Learned estimates of DFT results for known or invented materials.

At the ML-r2SCAN+rVV10 level, triclinic C₁₀H₁₆CdN₂O₄S₄ (P1̄) shows a hole mass of 8 m_e. According to ML-r2SCAN+U, monoclinic Ba1 Co1 Ge2 O6 (C2/c) has a hole mass of 13 m_e. At the ML-r2SCAN meta-GGA level, triclinic Cu1 Ir1 Mg2 O6 (P1) shows a hole mass of 4 m_e. According to ML-r2SCAN+U, rhombohedral Co17 Cu7 O32 (R3m) has a hole mass of 11 m_e. According to ML-HSE06 with spin-orbit coupling where it matters, averaged at 300 K, over all directions, monoclinic As1 Li1 Mg2 S4 Y2 (P2₁) (carriers: holes) has a mean hole mass in HSE06 of 0.6 mₑ. At the ML-r2SCAN meta-GGA level, orthorhombic Na2 S3 Si1 (Cmc2₁) shows a hole mass of 2.1 m_e. According to ML-r2SCAN+rVV10, monoclinic As2 Ba1 Br2 Sr3 (Cm) has a hole mass of 3.1 m_e. At the ML-r2SCAN+rVV10 level, monoclinic Br6 K2 Na1 Pu1 (P2₁/c) shows a hole mass of 33 m_e. At the ML-r2SCAN+rVV10 level, tetragonal Cu1 Ga1 S4 Zn2 (I4̄) shows a hole mass of 1.1 m_e. According to ML-r2SCAN+rVV10, monoclinic Cs3 N6 P2 Rb1 (P2₁/c) has a hole mass of 4 m_e. According to ML-r2SCAN meta-GGA, tetragonal F13 H4 N1 Sb4 (I4̄) has a hole mass of 6 m_e. According to ML-r2SCAN+U+rVV10, monoclinic Br6 Li1 Rb2 V1 (C2/m) has a hole mass of 5 m_e. According to ML-r2SCAN meta-GGA, triclinic Fe1 Li6 Ni9 O20 (P1̄) has a hole mass of 4 m_e. According to ML-r2SCAN+rVV10, orthorhombic Al2 Ra1 S2 Se2 (Cccm) has a hole mass of 1.2 m_e. According to ML-r2SCAN meta-GGA, monoclinic Ge1 Hf1 O6 Zn2 (P2₁/c) has a hole mass of 3.1 m_e. At the ML-r2SCAN+U level, SrAmCoO4 (I4mm) shows a hole mass of 5 m_e.